Y2V2Ag(061) surface (Cmmm) | ML-r²SCAN+rVV10 | vacuum work function 3.44 eV